{"compound": "Ta₂B/GaAs (100) Schottky junction", "method": "ML-r²SCAN", "interfacial energy σ [J/m2]": 1.33}
{"compound": "WGe₂/GaN (0001) Schottky junction", "method": "ML-r²SCAN", "interfacial energy σ [J/m2]": 1.84}
{"compound": "LaCu2 on AlGaAs2(001)", "method": "ML-r²SCAN", "interfacial energy σ [J/m2]": -1.14}
{"compound": "TaPd3 on CdSe(0001)", "method": "ML-r²SCAN", "interfacial energy σ [J/m2]": 0.79}
{"compound": "RuB₂/6H-SiC (0001̄) Schottky junction", "method": "ML-r²SCAN", "interfacial energy σ [J/m2]": 1.84}
{"compound": "Ca₅Sb₃/GaSb (100) Schottky junction", "method": "ML-r²SCAN", "interfacial energy σ [J/m2]": -0.18}
{"compound": "TaB₂/AlN (0001̄) Schottky junction", "method": "ML-r²SCAN", "interfacial energy σ [J/m2]": 1.58}
{"compound": "ZrSi2 on GaN(10-10)", "method": "ML-r²SCAN", "interfacial energy σ [J/m2]": 0.76}
{"compound": "Gd₃Si₅/GaN (101̄0) Schottky junction", "method": "ML-r²SCAN", "interfacial energy σ [J/m2]": 0.49}
{"compound": "Hf5Ga3 on β-Ga2O3(001)", "method": "ML-r²SCAN", "interfacial energy σ [J/m2]": -2.01}
{"compound": "MoNi₃/GaSb (110) Schottky junction", "method": "ML-r²SCAN", "interfacial energy σ [J/m2]": 0.67}
{"compound": "Au₃In/GaSb (100) Schottky junction", "method": "ML-r²SCAN", "interfacial energy σ [J/m2]": 0.32}
{"compound": "FeCo2Ga on Cd2SeTe(001)", "method": "ML-r²SCAN", "interfacial energy σ [J/m2]": 1.77}
{"compound": "YSn₃/4H-SiC (0001) Schottky junction", "method": "ML-r²SCAN", "interfacial energy σ [J/m2]": 1.19}
{"compound": "Ti₅Si₃/AlN (0001̄) Schottky junction", "method": "ML-r²SCAN", "interfacial energy σ [J/m2]": 2.38}
{"compound": "NbIr/CdSe (101̄0) Schottky junction", "method": "ML-r²SCAN", "interfacial energy σ [J/m2]": 0.92}